{"formula": "LaPdSbO₆", "sg": "P3̄1c", "xc": "ML-r2SCAN", "hole mass [m_e]": 4}
{"formula": "Li₃SeF", "sg": "Pccm", "xc": "ML-r2SCAN", "hole mass [m_e]": 0.9}
{"formula": "Na₂CrBr₄", "sg": "P1", "xc": "ML-r2SCAN+U", "hole mass [m_e]": 9}
{"formula": "In₃GaFe₂Co₃O₁₄", "sg": "C2/c", "xc": "ML-r2SCAN+U", "hole mass [m_e]": 4}
{"formula": "K₃Tl₂Cl₃F₂", "sg": "I4/mmm", "xc": "ML-r2SCAN+rVV10", "hole mass [m_e]": 1.5}
{"formula": "Rb₂ScCuP₂", "sg": "P4̄m2", "xc": "ML-r2SCAN+rVV10", "hole mass [m_e]": 1.3}
{"formula": "TaNbMoO₆", "sg": "P3̄1c", "xc": "ML-r2SCAN+U", "hole mass [m_e]": 1.6}
{"formula": "AgIrNpS₄", "sg": "Imma", "xc": "ML-r2SCAN+rVV10", "hole mass [m_e]": 2.4}